Values estimated by a neural network for real and hypothetical materials (not first-principles results).

compound, space group, system, functional, result
tetragonal BaCa8MgS10, "I4/m, #87", -, ML-r²SCAN+rVV10, "isotopically pure average lattice thermal conductivity at 300 K (r2SCAN, BTE) 5.5 W m⁻¹ K⁻¹"
orthorhombic As2Zn, "C2221, #20", -, ML-r2SCAN, "isotopically pure average lattice thermal conductivity at 300 K (r2SCAN, BTE) 8.5 W m⁻¹ K⁻¹"
Li3Y20AgTe32, R3, at 300 K, ML-r²SCAN+rVV10, lattice thermal conductivity κ_l in the absence of isotopic disorder 0.84 W m⁻¹ K⁻¹
CaIn2ON2, P3m1, temperature: 300, ML-r²SCAN+rVV10, "isotopically pure average lattice thermal conductivity at 300 K (r2SCAN, BTE) 24.1 W m⁻¹ K⁻¹"